| Compound | Functional | Remark | n-type barrier height [eV] |
|---|---|---|---|
| ScNi2(111)/cubic HfO2(110) interface, lattice match 4 | ML-r2SCAN+rVV10 with HSE06 band edges | this method failed a lab check | 1.21 |